Machine-learning estimates, not calculations

At the ML-predicted HSE06 level, one Si atom in place of a host Al atom adjacent to a single N interstitial in zinc-blende AlAs shows a fixed-charge binding energy (q = 0) of 0.9 eV. According to ML-HSE06, Ca at a site normally held by Mg as a nearest neighbour of the Sc_Mg substitutional defect in MgO in Fm-3m has an energy gain upon Ca_Mg(0) + Sc_Mg(0) → Ca_Mg–Sc_Mg(0) of 0.05 eV. At the ML-HSE06 level, interstitial Be next to interstitial O in litharge-type SnO shows an association energy for Be_i(+2) + O_i(-2) → Be_i–O_i(0) of 1.72 eV. According to ML-predicted HSE06, the +1 state of P(O) diffusing via V(O) in HfSiO4 (zircon-type) has a long-range migration barrier of 2.64 eV. According to ML-HSE06, a nearest-neighbor pair of I on the O site and C at an Al site in α-Al2O3 (remark: shallow levels aren't counted) has a +2/+1 thermodynamic level below the CBM of 3.93 eV. At the ML-estimated HSE06 level, the Mg_Zr substitutional defect as a nearest neighbour of substitutional Br on the O site in Hf0.5Zr0.5O2 in hafnia's polar orthorhombic form, with Hf and Zr in alternate (001) planes shows a stabilization energy of the pair in Br_O(-1) + Mg_Zr(-2) → Br_O–Mg_Zr(-3) of 0.47 eV. At the surrogate HSE06 level, Cl_As + V_As complex [+1] in GaAs in F-43m (zinc-blende) shows a long-range migration barrier of 2.61 eV. According to estimated HSE06, the Ag_Cd-Ag_Cd pair in zinc-blende CdTe has a binding energy (positive if they attract) (Ag_Cd(0) + Ag_Cd(0) → Ag_Cd–Ag_Cd(0)) of 0.17 eV.